Estimated by a model fitted to DFT

Calculations on LuNiSb(110) deposited on SrS(100) with ML-estimated r²SCAN+rVV10 yield a work of separation W_sep of 0.86 J m⁻². Calculations on TiW(110) [bcc (110)] deposited on ZrMo2(110) with ML-estimated r²SCAN+rVV10 yield a work of separation W_sep of 4.6 J m⁻². With ML-estimated r²SCAN+rVV10, we obtain for Fd-3m Bi2Ru2O7(110) on R-3m RbHoO2(10-14) (remark: this method failed a lab check: work of separation) a work of separation W_sep of 1.4 J m⁻². Calculations on TiN(100) deposited on OsP2(101) with ML-estimated r²SCAN+rVV10 (remark: this method failed a lab check: work of separation) yield a work of separation W_sep of 1.96 J m⁻². With ML-estimated r²SCAN+rVV10, we obtain for CoPt(001) deposited on Ga2AsP(100) [zincblende (110)] (remark: this method failed a lab check: work of separation) a work of separation W_sep of 3.17 J m⁻². Calculations on Pm-3m Ca3PN(100) on P4/nmm LaOCl(001) with ML-estimated r²SCAN+rVV10 yield a work of separation W_sep of 0.44 J m⁻². Calculations on tetragonal MoO2(100) deposited on orthorhombic BaTiO3(100) with ML-estimated r²SCAN+rVV10 (remark: this method failed a lab check: work of separation) yield a work of separation W_sep of 1.03 J m⁻². With ML-estimated r²SCAN+rVV10, we obtain for Ho(0001) deposited on CaAgAs(0001) (remark: this method failed a lab check: work of separation) a work of separation W_sep of 1.91 J m⁻². With ML-estimated r²SCAN+rVV10, we obtain for ZrSi(010) deposited on LaSF(001) (remark: this method failed a lab check: work of separation) a work of separation W_sep of 0.57 J m⁻². Calculations on I41/amd Sn(110) on Cmcm YGe3(010) with ML-estimated r²SCAN+rVV10 yield a work of separation W_sep of 1.84 J m⁻². Calculations on Y5Ge3(10-10) deposited on BaMg2As2(10-11) with ML-estimated r²SCAN+rVV10 (remark: this method failed a lab check: work of separation) yield a work of separation W_sep of 1.39 J m⁻². With ML-estimated r²SCAN+rVV10, we obtain for cubic TaN(100) deposited on TaP(103) a work of separation W_sep of 2.39 J m⁻². With ML-estimated r²SCAN+rVV10, we obtain for Ta2Si(101) deposited on K2Se3(110) (remark: this method failed a lab check: work of separation) a work of separation W_sep of 2.32 J m⁻². Calculations on V3Si(100) deposited on TmIn3(100) with ML-estimated r²SCAN+rVV10 yield a work of separation W_sep of 3.25 J m⁻². With ML-estimated r²SCAN+rVV10, we obtain for WN(10-12) deposited on LaYO3(100) (remark: this method failed a lab check: work of separation) a work of separation W_sep of 2.25 J m⁻². Calculations on Ca(100) deposited on TiSi2(010) (Cmcm) with ML-estimated r²SCAN+rVV10 yield a work of separation W_sep of 2.16 J m⁻². Calculations on RbTmO2(0001) deposited on NaLuS2(0001) with ML-estimated r²SCAN+rVV10 yield a work of separation W_sep of 1.2 J m⁻². Calculations on ScAl3(111) deposited on Zr(10-11) with ML-estimated r²SCAN+rVV10 yield a work of separation W_sep of 2.97 J m⁻². With ML-estimated r²SCAN+rVV10, we obtain for cubic C(111) deposited on ZrCl2(0001) a work of separation W_sep of 0.24 J m⁻². With ML-estimated r²SCAN+rVV10, we obtain for P63/mmc Sr(10-11) on Im-3m Mo(111) a work of separation W_sep of 2.3 J m⁻². With ML-estimated r²SCAN+rVV10, we obtain for CoAl2O4(100) deposited on Si3Ge(110) [diamond structure (100)] a work of separation W_sep of 2.69 J m⁻². Calculations on Al(111) on BaSO4(100) (baryte structure) with ML-estimated r²SCAN+rVV10 (remark: this method failed a lab check: a work of adhesion's change between two substrates) yield a work of separation W_sep of 0.62 J m⁻². With ML-estimated r²SCAN+rVV10, we obtain for Li(110)/CaWO4(001) (remark: this method failed a lab check: a work of adhesion's change between two substrates) a work of separation W_sep of 1.01 J m⁻². With ML-estimated r²SCAN+rVV10, we obtain for NiS(02-21) deposited on PdHg(110) a work of separation W_sep of 1.35 J m⁻². Calculations on ZnSe(111)A deposited on Sm2O2S(0001) with ML-estimated r²SCAN+rVV10 yield a work of separation W_sep of 0.62 J m⁻². With ML-estimated r²SCAN+rVV10, we obtain for LaCd(100) deposited on SiO2(100) (P41212) (remark: this method failed a lab check: work of separation) a work of separation W_sep of 3.12 J m⁻². With ML-estimated r²SCAN+rVV10, we obtain for TaRu(110) deposited on LaRh2(100) a work of separation W_sep of 4.28 J m⁻². Calculations on ZrMo2(111) deposited on TaB2(0001) with ML-estimated r²SCAN+rVV10 yield a work of separation W_sep of 6.58 J m⁻². With ML-estimated r²SCAN+rVV10, we obtain for P4/mmm MnPt(101) on F-43m ScAuSn(100) (remark: this method failed a lab check: work of separation) a work of separation W_sep of 2.17 J m⁻². Calculations on Au(111) deposited on CaZn2P2(0001) with ML-estimated r²SCAN+rVV10 (remark: this method failed a lab check: work of separation) yield a work of separation W_sep of 1.28 J m⁻². Calculations on Bi(0001) deposited on MgAu(110) with ML-estimated r²SCAN+rVV10 yield a work of separation W_sep of 0.83 J m⁻². With ML-estimated r²SCAN+rVV10, we obtain for CaGa2As2(11-20) deposited on Ca4Bi2O(001) a work of separation W_sep of 0.6 J m⁻².